# Values estimated by a neural network for materials that may not exist (not first-principles results)

Calculations on In12Hf3La3Te4As14 (R-3m) with ML-DFT-r2SCAN yield a lowest plasmon energy of 14.6 eV.

Calculations on In2Zr6Sb (P-62m) with ML-DFT-r2SCAN yield a lowest plasmon energy of 15.4 eV.

With ML-DFT-r2SCAN, we obtain for Si4Ru5V2 (Pbam) a lowest plasmon energy of 23.3 eV.

With ML-DFT-r2SCAN, we obtain for ZnFe6Ti5 (Immm) a lowest plasmon energy of 14.6 eV.

Calculations on LiLa4Si2Rh11 (R3m) with ML-DFT-r2SCAN yield a lowest plasmon energy of 11.9 eV.

Calculations on Zn11ScGe (C2/m) with ML-DFT-r2SCAN yield a lowest plasmon energy of 13.0 eV.

With ML-DFT-r2SCAN, we obtain for Y5Ru4Mg (P4/mmm) a lowest plasmon energy of 11.6 eV.

With ML-DFT-r2SCAN, we obtain for ScTi5Mo6 (Immm) a lowest plasmon energy of 10.4 eV.

Calculations on Au4HfCa3 (P4/mmm) with ML-DFT-r2SCAN yield a lowest plasmon energy of 11.3 eV.

With ML-DFT-r2SCAN, we obtain for CuZn20YBa4O2 (R-3m) a lowest plasmon energy of 11.1 eV.

Calculations on Sr5Ba4Au (P4/mmm) with ML-DFT-r2SCAN yield a lowest plasmon energy of 5.3 eV.

With ML-DFT-r2SCAN, we obtain for SnAg2ThSi (I4mm) a lowest plasmon energy of 13.3 eV.

Calculations on Ga4ZrAl (Immm) with ML-DFT-r2SCAN yield a lowest plasmon energy of 15.3 eV.

With ML-DFT-r2SCAN, we obtain for Ru5Ta4Y (P4/mmm) a lowest plasmon energy of 14.6 eV.

Calculations on Ga4AuSc5 (P4/mmm) with ML-DFT-r2SCAN yield a lowest plasmon energy of 13.8 eV.

Calculations on LiPrSn2 (Cmcm) with ML-DFT-r2SCAN yield a lowest plasmon energy of 13.2 eV.

With ML-DFT-r2SCAN, we obtain for PtOsSe3 (R-3) a lowest plasmon energy of 21.4 eV.

Calculations on ZnMn4ZrLa3Si5 (P4/mmm) with ML-DFT-r2SCAN yield a lowest plasmon energy of 14.7 eV.

With ML-DFT-r2SCAN, we obtain for Cu4AlSc2Y (R-3m) a lowest plasmon energy of 13.4 eV.

Calculations on Pt7Ni3Co2Fe28 (C2/m) with ML-DFT-r2SCAN yield a lowest plasmon energy of 16.6 eV.

Calculations on Ta2ZrMg (P4mm) with ML-DFT-r2SCAN yield a lowest plasmon energy of 17.7 eV.

With ML-DFT-r2SCAN, we obtain for CdLa6Se3S2 (C2/m) a lowest plasmon energy of 11.6 eV.

With ML-r2SCAN+rVV10, we obtain for Ba4La2Ge3Ir2 (Fmmm) a lowest plasmon energy of 10.8 eV.

Calculations on IrMg6 (P21) with ML-DFT-r2SCAN yield a lowest plasmon energy of 12.2 eV.

With ML-DFT-r2SCAN, we obtain for AlTa2Hf5C3 (Cmcm) a lowest plasmon energy of 19.9 eV.

With ML-DFT-r2SCAN, we obtain for Zn5AgRh2 (Pbam) a lowest plasmon energy of 13.6 eV.

With ML-DFT-r2SCAN, we obtain for Cu2PtPd5 (Pbam) a lowest plasmon energy of 12.8 eV.

Calculations on Au3Fe4Ga14Y30 (C2) with ML-DFT-r2SCAN yield a lowest plasmon energy of 13.2 eV.

With ML-DFT-r2SCAN, we obtain for Al2LaNb (P4/mmm) a lowest plasmon energy of 14.0 eV.

Calculations on BaGaZr (Pnma) with ML-DFT-r2SCAN yield a lowest plasmon energy of 11.0 eV.

Calculations on Pd2La5B5 (P3m1) with ML-DFT-r2SCAN yield a lowest plasmon energy of 12.1 eV.

Calculations on Al3Pd3Ag (P63/m) with ML-DFT-r2SCAN yield a lowest plasmon energy of 15.7 eV.